Machine-learning estimates for possibly hypothetical materials

Crystal	Symmetry	Functional	Maximum piezoelectric energy-harvesting figure of merit (FOM) [GPa]
lead zinc tin sulfide (Pb2ZnSnS5)	Cmc2_1, orthorhombic	ML-r2SCAN	0.88
C8H8Cl2CoP4	I4_122, tetragonal	ML-r²SCAN+rVV10 and HSE06	0.04
Sn2(PS4)Cl	Ama2	ML-r2SCAN	1.60
Ga2Te3	Cc	ML-r²SCAN+rVV10 and r²SCAN	0.13
CsNO3	R3c	ML-r2SCAN	0.02
melilite-type Be2Pr2GeO7	-	ML-r2SCAN	0.65
CuEr3SiS7	I-4m2, tetragonal	ML-r2SCAN	12.78
RaSi2S5	I-42d	ML-r²SCAN and PBEsol+U	0.60